These calculated values have been blurred a little, so none is exact.

The approximate DFT-r2SCAN functional places the vacancy formation energy for V_Ru-mediated Pt_Ru diffusion in Ru at 3.34 eV.
Approximate r2SCAN+rVV10 with HSE06 band edges valence band step from WSe2 to MgCN2 for R-3m MgCN2(01-12) on P63/mmc WSe2(0001): -1.19 eV.
Approximate DFT-HSE06 predicts the valence band step from Si to Si0.5Ge0.5 for the interface of Si0.5Ge0.5 on Si(001) (remark: the alloy is an ordered stand-in) to be about 0.24 eV.
For N on the O site complexed with Sr on the La site in rhombohedral LaAlO3 (R-3c), approximate PBE0 gives the binding energy (positive means attraction) for N_O^{3+} + Sr_La^{-} ⇌ (N_O–Sr_La)^{2+} as about 0.11 eV.
Using approximate HSE06+SOC, we find that the energy of segregation from the bulk for Sb substituting for Ge in plane 4 (site 3, 1 Ge and 3 Si neighbors) at the a-Ti0.50(Si,Ge)0.50/Si0.5Ge0.5 interface, sample 6 is -0.66 eV.
Density functional theory with approximate DFT-HSE06 puts the metastable transition level ε(+/0) measured from the VBM for B on Mg's site next to N on O's site in MgO (Fm-3m) at about 0.43 eV.
Next is trigonal ZrSe2(0001) on top of rutile-type CoF2(100), where approximate r2SCAN+rVV10 with HSE06 band edges puts the valence band step from CoF2 to ZrSe2 at about 2.10 eV.
According to approximate DFT-HSE06, the binding energy (positive means attraction) for neutral pair from neutral constituents for an O antisite on the N site complexed with a missing N atom in sinoite (Si2N2O) (remark: v_N(0) can rearrange into a lower defect; v_N can rearrange into a lower defect) equals 3.40 eV.
With approximate r2SCAN+rVV10 with HSE06 band edges, the conduction band step from TaBO4 to InSe for InSe(0001) (P6_3/mmc) on top of zircon-type TaBO4(110) is -0.80 eV.
This section concerns Ga on the Si site complexed with an interstitial Li atom in alpha-quartz SiO2 (remark: Ga_Si–Li_i can rearrange into a lower defect), whose binding energy (positive means attraction) for neutral pair from neutral constituents in approximate DFT-HSE06 is about 7.2 eV.
We consider an AuAl2 contact to BP(110) (remark: this method failed a lab check: a barrier's change between two contacts on one III–V crystal; this method failed a lab check: a barrier's change between two nitrides or other such compounds on Si or Ge), for which the approximate r2SCAN with HSE06 band edges Schottky barrier to the valence band is about 0.42 eV.
Turning to Be on Ga's site next to a vacancy of Sb in zinc-blende GaSb (F-43m) (remark: v_Sb can rearrange into a lower defect), the approximate DFT-HSE06 binding energy (positive means attraction) for neutral pair from neutral constituents amounts to 0.50 eV.
Our approximate PBE0 estimate of the binding energy (positive means attraction) for Al_B^{0} + N_B^{+} ⇌ (Al_B–N_B)^{+} for Al on the B site complexed with a N antisite on the B site in h-BN (P6_3/mmc) is about 0.99 eV.
For Mg on the Al site complexed with a missing O atom in rhombohedral perovskite LaAlO3, the energy of the lowest-lying structure found with net charge +1 and pair distance 4.35 Å, referenced to the closest pair expected from approximate DFT-r2SCAN is about 0.3 eV.
Modelling Ga on Hf's site next to W on Hf's site in HfZrO4 (Pc, an ordered alloy) (remark: some electrons of Ga_Hf–W_Hf(-4) may be the host's own; some electrons of Ga_Hf–W_Hf(-7) may be the host's own; Ga_Hf–W_Hf(-7) may not be converged; the host may rearrange around Ga_Hf–W_Hf(-7); a level of Ga_Hf–W_Hf may be missing) with approximate DFT-HSE06, one finds that the transition level ε(4-/7-) measured from the VBM is 4.6 eV.
The approximate DFT-HSE06 binding energy (positive means attraction) for Ge_Al^{-} + Hf_Al^{0} ⇌ (Ge_Al–Hf_Al)^{-} for Ge on Al's site next to Hf on Al's site in alpha-Al2O3 (R-3c) is about 1.14 eV.
